- MgCrO4(011) slab (space group Cmcm): an ML model of the study of adsorption in HSE06+D4 (starting from r²SCAN's structures) HSE06-D4 adsorption energy of NH3 -1.4 eV
- HoLi3S4(211) slab (space group Pm-3n): ML-r²SCAN ΔE_Cl* (r2SCAN) -0.9 eV
- Ti2FeNi(210) slab (space group Fm-3m): ML-RPBE adsorption energy of atomic carbon at the GGA-RPBE level 0.8 eV
- FePt5Ga2(112) slab (space group P4/mmm): ML-RPBE adsorption energy of atomic nitrogen at the GGA-RPBE level 0.7 eV
- YMg5Pd2(105) slab (space group Immm): ML-r²SCAN adsorption energy of CO calculated with the r²SCAN functional -1.2 eV
- Cr2RhB2(111) slab (space group Cmmm): an ML model of the study of adsorption in HSE06 (starting from r²SCAN's structures) E_ads(S) from HSE06 -2.1 eV
- Li3Ni2RuO6(101) slab (space group C2/m): an ML model of the study of adsorption in HSE06 (starting from r²SCAN's structures) HSE06 adsorption energy of CO -0.8 eV
- AgAlTeS(110) slab (space group Cc): ML-RPBE adsorption energy of atomic hydrogen at the GGA-RPBE level 0.7 eV
- KTaSiO5 (space group C2/c), (-113) surface: an ML model of the study of adsorption in HSE06+D4 (starting from r²SCAN's structures) H adsorption energy (HSE06+D4) 0.4 eV
- CaTaC2(101) slab (space group P4/nmm): ML-RPBE adsorption energy of atomic nitrogen at the GGA-RPBE level -1.1 eV
- NB(10-10) slab (space group P6_3mc): an ML model of the study of adsorption in HSE06 (starting from r²SCAN's structures) E_ads(H) from HSE06 0.4 eV
- Rh (space group Fm-3m), (111) surface: an ML model of the study of adsorption in HSE06+D4 (starting from r²SCAN's structures) H adsorption energy (HSE06+D4) -0.8 eV
- Hf2NbFe8Al (space group P3m1), (10-13) surface: an ML model of the study of adsorption in HSE06 (starting from r²SCAN's structures) HSE06 adsorption energy of NH3 -1.2 eV
- ZrTi(10-14) slab (space group P-6m2): ML-r²SCAN ΔE_H* (r2SCAN) -1.2 eV
- TaAgSi2 (space group I4/mmm), (112) surface: ML-RPBE adsorption energy of atomic hydrogen at the GGA-RPBE level -0.3 eV
- Al3GaAs4(101) slab (space group I-42m): an ML model of the study of adsorption in HSE06+D4 (starting from r²SCAN+rVV10's structures) H adsorption energy (HSE06+D4) 0.2 eV
- CsPa2B2C8(111) slab (space group Cmcm): ML-r²SCAN ΔE_H* (r2SCAN) -0.5 eV
- Zr7SiC8 (space group Fm-3m), (100) surface: an ML model of the study of adsorption in HSE06 (starting from r²SCAN's structures) E_ads(H) from HSE06 -1.0 eV
- In4TePd10Se(010) slab (space group Pbam): an ML model of the study of adsorption in HSE06+D4 (starting from r²SCAN's structures) S adsorption energy (HSE06+D4) -0.8 eV
- B2ZrS5 (space group Cmcm), (011) surface: an ML model of the study of adsorption in HSE06 (starting from r²SCAN's structures) E_ads(S) from HSE06 0.7 eV
- Rh2Sb(11-21) slab (space group P-62m): ML-r²SCAN ΔE_N* (r2SCAN) 0.0 eV
- PtLi3(110) slab (space group Pm-3m): ML-r²SCAN ΔE_H* (r2SCAN) -0.7 eV
- InMn4Ir15(115) slab (space group P4/mmm): ML-r²SCAN ΔE_H* (r2SCAN) -0.7 eV
- Rh2Mg5(112) slab (space group C2/c): ML-r²SCAN ΔE_H* (r2SCAN) -0.7 eV